Neural-network predictions for real and hypothetical materials (not first-principles results).

* amorphous Al$_{2}$O$_{3}$ with a largely disordered Ni$_{3}$Ir metal gate: ML-r²SCAN (remark: a learned potential made the glass; this method failed a lab check) effective work function of the metal on the dielectric 4.81 eV
* amorphous Al$_{2}$O$_{3}$ with a largely disordered PtTi metal gate: ML-r²SCAN (remark: a learned potential made the glass; this method failed a lab check) effective work function of the metal on the dielectric 4.03 eV
* crystalline W3Al on amorphous Al2O3: ML-r²SCAN (remark: a learned potential made the glass; this method failed a lab check) effective work function of the metal on the dielectric 4.21 eV
* amorphous ZrO$_{2}$ with a crystalline GaWN$_{2}$ metal gate, interfacial oxygen 2 nm⁻²: ML-r²SCAN (remark: a learned potential made the glass; this method failed a lab check) effective work function of the metal on the dielectric 4.13 eV